Q: What does an ML model of a dielectric-dependent hybrid + SOC give for the β-Ga2O3/β-(AlxGa1−x)2O3 (x = 0.75) interface (substrate: β-Al1.5In0.5O3(001)) (remark: this method failed a lab check)?
A: The electron barrier from the first layer into the second is 1.3 eV.

Task: estimate the ML model of a dielectric-dependent hybrid + SOC result for PbTiO3/NaTa0.25Sb0.75O3 on KNbO3(001) (remark: this method failed a lab check).
Answer: electron barrier from the first layer into the second -0.4 eV